Machine-learning estimates, not calculations

| Formula | Symmetry | Case | Method | Remark | Result |
|---|---|---|---|---|---|
| 2H-moly disulfide | - | Sc–Mo defect pair (Sc_Mo–Mo_S) | surrogate HSE06 | shallow levels aren't counted | (0/−) acceptor level above the valence band 0.7 eV |
| Ga2O3 | C2/m | W migration by the interstitial mechanism, β-phase, charge +4 | ML-predicted HSE06 | - | migration barrier 1.56 eV |
| zinc-blende ZnS | F-43m | Sn on Zn's site next to interstitial S | ML-predicted HSE06 | - | association energy ((Sn_Zn–S_i)^2+ from Sn_Zn^2+ + S_i^0, positive = bound) 0.23 eV |
| α-quartz SiO2 | P3221 | N on O's site next to Zn on Si's site | ML-estimated HSE06 | shallow levels aren't counted | (+/0) donor level above the valence band 1.9 eV |
| β-trisilicon tetranitride | - | P–O defect pair (P_N–O_N) | ML-HSE06 | - | association energy (E_F at the CBM, positive = bound) 0.01 eV |
| HfO2 (hafnium(IV) oxide) | #29 | Se–Be defect pair (Se_O–Be_Hf) | ML-predicted HSE06 | - | association energy (Fermi level at the host's own trapped hole's level, positive = bound) 3.61 eV |
| bixbyite In2O3 | Ia-3 | S on O's site next to Zr on In's site | surrogate HSE06 | - | association energy ((S_O–Zr_In)^3+ from S_O^2+ + Zr_In^+, positive = bound) -0.81 eV |
| ordered Hf0.5Zr0.5O2 | #7 | O–Ga defect pair (O_i–Ga_O), ordered alloy phase | estimated HSE06 | shallow levels aren't counted | (+/−) transition level above the valence band 3.3 eV |